Ba2AgSi3 (space group Fmmm) was studied in ML-DFT (r2SCAN), where its heat of formation equals -0.52 eV per atom.
Within ML-DFT (r2SCAN), SrCu2In2 (space group C2/m) is found to have a heat of formation of -0.26 eV per atom.
Within ML-DFT (r2SCAN), BeLi4O3 (space group I-4) is found to have a heat of formation of -2.21 eV per atom.
Within ML-r²SCAN+rVV10, NaMoAsO (space group Pm) is found to have a heat of formation of -1.23 eV per atom.